TiZn₂Si in P4/mmm was studied in ML-DFT-r2SCAN, where its Debye temperature TD equals 511 K. Within ML-DFT-r2SCAN, CrB6S9O3 in R3 is found to have a Debye temperature TD of 386 K. Within ML-r2SCAN+rVV10, Ba₃Na₆Bi₁₀ in F4̄3m is found to have a Debye temperature TD of 131 K. LuTa₃CrIn₅Rh₆ in P4̄ was studied in ML-DFT-r2SCAN, where its Debye temperature TD equals 288 K. Within ML-DFT-r2SCAN, Y₄Er₆Zn₅₁GaCo₄ in Cm is found to have a Debye temperature TD of 332 K. Within ML-DFT-r2SCAN, Mg₃Sc₃Ti₂Pt₄Au₄ in R3m is found to have a Debye temperature TD of 258 K. Within ML-DFT-r2SCAN, O3AgAu2 in P4/mmm is found to have a Debye temperature TD of 201 K. CaAu₆Pt in P4/mmm was studied in ML-DFT-r2SCAN, where its Debye temperature TD equals 133 K. Within ML-DFT-r2SCAN, Mg₆PtLa₂ in Immm is found to have a Debye temperature TD of 239 K. HfNi6Sn6 in Immm was studied in ML-DFT-r2SCAN, where its Debye temperature TD equals 333 K. Within ML-r2SCAN+U, Au₃Ni₂VO₉ in C2/m is found to have a Debye temperature TD of 316 K. Within ML-DFT-r2SCAN, Tb₂Os₂O₇ in Fd3̄m is found to have a Debye temperature TD of 450 K. Within ML-DFT-r2SCAN, Ca₄Ti₂V₃InGa₂ in C2 is found to have a Debye temperature TD of 316 K. TiMoB₄ in Immm was studied in ML-DFT-r2SCAN, where its Debye temperature TD equals 976 K. Within ML-DFT-r2SCAN, Sc₂Ti₂Fe₂CoIr in P4mm is found to have a Debye temperature TD of 465 K. SrCrSi₂ in Cmcm was studied in ML-DFT-r2SCAN, where its Debye temperature TD equals 421 K. Within ML-DFT-r2SCAN, Ca₄₇In₈Ga₁₄Ag₂ in I4/mcm is found to have a Debye temperature TD of 272 K. Within ML-r2SCAN+U, CaNiCrO(PO₄)₂ in P3̄m1 is found to have a Debye temperature TD of 549 K. C11H13N3O8 in P-1 was studied in ML-r2SCAN+rVV10, where its Debye temperature TD equals 351 K. Sc5Se2S6 in P4332 was studied in ML-r2SCAN+rVV10, where its Debye temperature TD equals 338 K. Ti₆Co in C2/m was studied in ML-DFT-r2SCAN, where its Debye temperature TD equals 414 K. Within ML-DFT-r2SCAN, Sc₃MgPt₂ in Pmc2₁ is found to have a Debye temperature TD of 214 K. AgVOF₄ in P2₁/c was studied in ML-DFT-r2SCAN, where its Debye temperature TD equals 214 K. Within ML-DFT-r2SCAN, Th3MoGa2P2 in P3m1 is found to have a Debye temperature TD of 281 K.